# Approximate values from a learned model for possibly hypothetical materials (not first-principles results)

ML-r2SCAN meta-GGA run on intermetallic Sc5ZrCo4 (space group Cc) finished: stiffness matrix element C12 = 53 GPa
ML-r2SCAN meta-GGA run on intermetallic TiMnNiAl (space group F-43m) finished: stiffness matrix element C12 = 113 GPa
ML-r2SCAN meta-GGA run on LaY3Hf4Cu4S16 (space group Cm) finished: stiffness matrix element C12 = 42 GPa
ML-r2SCAN meta-GGA run on CaEuAl3SiPt2 (space group P4/nmm) finished: stiffness matrix element C12 = 53 GPa
ML-r2SCAN meta-GGA run on intermetallic HfBa2Au9 (space group P4/mmm) finished: stiffness matrix element C12 = 72 GPa
ML-r2SCAN meta-GGA run on Hf3TiNbNi8Au4 (space group R3m) finished: stiffness matrix element C12 = 151 GPa
ML-r2SCAN meta-GGA run on In5As3S3 (space group Pmm2) finished: stiffness matrix element C12 = 11 GPa
ML-r2SCAN meta-GGA run on YO2 (space group C2/m) finished: stiffness matrix element C12 = 115 GPa
ML-r2SCAN meta-GGA run on intermetallic LaRh5Ga2 (space group Immm) finished: stiffness matrix element C12 = 129 GPa
ML-r²SCAN+U run on Ga4MnO8 (gallium manganese oxide) (space group C2/m) finished: stiffness matrix element C12 = 118 GPa
ML-r2SCAN meta-GGA run on intermetallic CaMg4Rh (space group Pmma) finished: stiffness matrix element C12 = 36 GPa
ML-r2SCAN meta-GGA run on Hf20Zr6CoC27 (hafnium zirconium cobalt carbide) (space group Fm-3m) finished: stiffness matrix element C12 = 113 GPa